Estimates, from a fitted model

For each compound: ML-estimated enthalpy of formation [eV/at.]; ML-estimated bulk modulus [GPa]; ML-estimated melting temperature T_m [K]; ML-estimated highest optical mode frequency [cm⁻¹]; ML-estimated Young's modulus [GPa]
Co₂GeV: -0.32, 207, 1647, 245, 200
ClPS₅Tl₆: -0.50, 23.0, 718, 488, 19
Y1.01In0.99O3: -2.94, 164, 2341, 624, 170
SiTa: -0.51, 217, 2389, 467, 300
H₂K: -0.25, 14.2, 704, 1444, 24
Mo₀.₉₉Pt₂.₀₁: -0.28, 282, 2140, 194, 370
CaFeO4Ru: -1.97, 160, 1639, 666, 170
Ca₃Cr₆SSe₁₂Sn: -1.06, 65, 1406, 314, 75